Machine-learning estimates, not calculations

CsCl-type VTc (111)/rhombohedral Al$_{2}$O$_{3}$ (0001) by ML-predicted r2SCAN+rVV10 (remark: this method failed a lab check: work of separation) => work of separation 2.15 J m⁻²
orthorhombic VB (010)/orthorhombic ScGe$_{2}$ (010) by ML-predicted r2SCAN+rVV10 => work of separation 4.12 J m⁻²
413 MAX phase AlTi$_{4}$N$_{3}$ (0001)/hcp Er (0001) by ML-predicted r2SCAN+rVV10 => work of separation 3.31 J m⁻²
Pnma Ir3Si4(100) on Fd-3m ZnAl2O4(100) by ML-predicted r2SCAN+rVV10 (remark: this method failed a lab check: work of separation) => work of separation 2.53 J m⁻²
tetragonal TiAlN$_{2}$ (001) [rock salt (100)]/orthorhombic Nd$_{2}$S$_{3}$ (101) by ML-predicted r2SCAN+rVV10 (remark: this method failed a lab check: work of separation) => work of separation 0.99 J m⁻²
A15 W (111)/tetragonal Ni$_{2}$B (110) by ML-predicted r2SCAN+rVV10 => work of separation 6.12 J m⁻²
Au (111) in contact with Zr-terminated Zr$_{2}$SnC (0001) (211 MAX structure) by ML-predicted r2SCAN+rVV10 (remark: this method has passed no lab check, and failed one on pairs that react) => work of separation 3.92 J m⁻²
MAX-phase Ti$_{2}$GaN (0001)/rhombohedral Al$_{6}$Ge$_{5}$ (10-11) by ML-predicted r2SCAN+rVV10 (remark: this method failed a lab check: work of separation) => work of separation 3.8 J m⁻²
zircon-type YVO$_{4}$ (110)/rhombohedral double perovskite Ba$_{2}$BiSbO$_{6}$ (0001) by ML-predicted r2SCAN+rVV10 => work of separation 0.63 J m⁻²
Im-3m V(110) on Fm-3m LiF(100) by ML-predicted r2SCAN+rVV10 (remark: this method failed a lab check: work of separation) => work of separation 0.35 J m⁻²
Cmce Ga(100) on P63/mmc Zr(0001) by ML-predicted r2SCAN+rVV10 => work of separation 3.25 J m⁻²
orthorhombic Sr$_{2}$Ta$_{2}$O$_{7}$ (010)/hexagonal Si$_{3}$N$_{4}$ (10-10) by ML-predicted r2SCAN+rVV10 => work of separation 1.77 J m⁻²
Fm-3m ZrB12(110) on Pm-3m Ti3InN(110) by ML-predicted r2SCAN+rVV10 => work of separation 5.59 J m⁻²
tetragonal ZnGa$_{2}$Se$_{4}$ (100)/α-Li$_{2}$O (111) by ML-predicted r2SCAN+rVV10 => work of separation 0.19 J m⁻²
face-centered cubic Au (100)/cubic IrP$_{3}$ (100) by ML-predicted r2SCAN+rVV10 (remark: this method failed a lab check: work of separation) => work of separation 1.84 J m⁻²
In (101) in contact with NaTaO$_{3}$ (001) (orthorhombic perovskite structure) by ML-predicted r2SCAN+rVV10 (remark: this method failed a lab check: a work of adhesion's change between two substrates) => work of separation 0.55 J m⁻²